Estimated by a model fitted to DFT

formula & symmetry & system & method & remark & result \\
\hline
h-BN & P63/mmc & nitrogen-on-boron antisite defect neighboring molybdenum at the boron position (NB–MoB) & ML-HSE06 & shallow levels aren't counted & ε(-1/0) − Ev 4.13 eV \\
monoclinic HfO2 & P21/c & In on Hf's site next to interstitial vanadium (V, which isn't a vacancy) & ML-HSE06 & shallow levels aren't counted & Ec − ε(-2/-1) 0.63 eV \\
MgO & - & migration of the iodine interstitial, charge state -1 & ML-predicted r2SCAN & - & migration barrier 1.12 eV \\
cubic Cu2O & Pn-3m & carbon interstitial neighboring sulfur at the oxygen position (C_i–S_O) & ML-HSE06 & - & binding energy of the complex (S_O[0] + C_i[-1] ⇌ (S_O-C_i)[-1], energy cost of separating the pair) 0.23 eV \\
AlN & - & migration of the tantalum interstitial, charge state 0 & ML-predicted r2SCAN & - & migration barrier 1.68 eV \\
bixbyite Sc2O3 & - & diffusion of scandium-site calcium via scandium vacancies, charge state -4 & ML-estimated r2SCAN & - & migration barrier 2.59 eV \\
Y2O3 & Ia-3 & Sr migration by the vacancy mechanism, bixbyite, on Y's site, paired with a vacancy of Y, charge -4 & estimated r2SCAN & - & migration barrier 2.68 eV \\
alpha-Al2O3 & R-3c & copper interstitial neighboring silicon at the aluminum position (Cu_i–Si_Al) & ML-predicted HSE06 & shallow levels aren't counted & ε(-2/0) − Ev 7.22 eV \\